Rough figures, taken from calculations and perturbed at random.

The table lists the approximate HSE06 (3+/2+) defect level below the bottom of the conduction band for N on O's site next to N on O's site in cubic Sc2O3 (Ia-3) as about 4.3 eV.
The approximate HSE06 prediction for the (2+/1+) defect level below the bottom of the conduction band of Si on Hf's site next to a vacancy of Hf in HfSiO4 (I41/amd) (remark: the host may rearrange around Si_Hf–v_Hf(+2); the host may rearrange around Si_Hf–v_Hf(+1)) is 6.23 eV.
Evaluating the (3+/1+) defect level below the bottom of the conduction band for F on C's site next to Ge on Si's site in 4H-SiC (P63mc) with approximate HSE06 gives 2.72 eV.
Density functional theory with approximate HSE06 puts the (1-/2-) defect level below the bottom of the conduction band for a hafnium–germanium defect pair (Hf$_{Al}$–Ge$_{Al}$) in wurtzite aluminum nitride (P6$_{3}$mc) at about -0.18 eV.
In approximate HSE06, the (1+/1-) defect level below the bottom of the conduction band associated with beryllium-site boron in wurtzite beryllium oxide (P6$_{3}$mc) is about 2.26 eV.
Applied to a vacancy–oxygen defect pair (Vac$_{Se}$–O$_{Se}$) in 2H-tungsten diselenide, approximate HSE06 gives the (0/1-) defect level below the bottom of the conduction band as about 0.2 eV.
The (2-/3-) defect level below the bottom of the conduction band obtained with approximate HSE06 for Mg on Hf's site next to W on Hf's site in HfZrO4 (Pc, an ordered alloy) is 1.22 eV.
In the approximate HSE06 description of a silicon–niobium defect pair (Si$_{Zr}$–Nb$_{Zr}$) in monoclinic zirconia (remark: some electrons of Nb_Zr–Si_Zr(-2) may be the host's own), the (1-/2-) defect level below the bottom of the conduction band is 0.2 eV.
